Estimates, from a fitted model

# ML-estimated formation enthalpy [eV per atom]; ML-estimated Debye temperature Θ_D [K]; ML-estimated atomic volume Ω [Å^3]; ML-estimated thermal conductivity [W m⁻¹ K⁻¹]; ML-estimated highest phonon frequency [cm⁻¹]
intermetallic Mo₃.₁₆Pt₀.₈₄: -0.10, 358, 15.4, 16.8, 266
MnH₁₀SeO₉: -1.11, 336, 9.5, 1.35, 2908
C₃PO₂.₇N₀.₃: -0.72, 286, 14.8, 4.24, 2322
Te0.7Se0.3: -0.03, 154, 31, 1.39, 179
TmBi2: -0.61, 156, 29, 17.0, 129
intermetallic Cr₃Cd₄: 0.11, 254, 18.3, 8.7, 235
YSCl (space group R-3m): -2.52, 247, 26, 3.60, 316
SrMg2WN4: -1.02, 419, 14.5, 4.70, 928
hafnium indium bismuth oxide HfInBiO₅: -2.36, 366, 13.3, 2.01, 740
ordered Cs₁.₅K₀.₅Te: -1.24, 105, 51, 0.73, 100
lanthanum magnesium manganese oxide La₂MgMnO₆: -3.19, 465, 11.7, 3.44, 696
cobalt manganese silicide CoMn₂Si: -0.35, 521, 11.4, 10.2, 342
SrICl: -2.44, 182, 32, 0.84, 187
CoBiPSe₅: -0.27, 173, 24, 1.51, 414
BO₂: -1.97, 374, 12.3, 11.0, 1678
Sr3N2: -0.70, 292, 23, 2.41, 426
intermetallic MoCd₂: 0.19, 255, 19.0, 18.4, 221
TmVB₂O₇: -2.91, 487, 11.1, 3.70, 1402
Cd2Ge: 0.01, 231, 23, 12.1, 144
neodymium magnesium oxide Nd₂MgO₄: -3.53, 461, 13.2, 3.12, 613
FeCu2PtSe4: -0.32, 222, 21, 2.84, 251
LiMgO: -2.07, 662, 10.9, 34.9, 549
Rb₂InSi₄O₁₀F: -2.88, 426, 14.9, 1.56, 1147
LiNO0.042Cl0.658: -1.04, 317, 15.5, 2.24, 1544
NdY9Lu3IO19: -3.83, 416, 15.4, 3.22, 669
intermetallic Zn₁.₇₃HfAl₁.₂₇: -0.44, 381, 16.6, 41.5, 326
SrV5: 0.17, 278, 18.1, 6.9, 300
InO2 (space group P42/mnm): -1.54, 441, 12.2, 19.7, 762
BrN₃: 0.68, 156, 21, 2.48, 1847
BaCa2N2: -0.88, 316, 21, 2.31, 454
gallium oxide Ga₆O: -0.45, 300, 19.2, 3.29, 461
rubidium tin fluoride Rb₂SnF₆: -2.97, 218, 16.9, 2.34, 563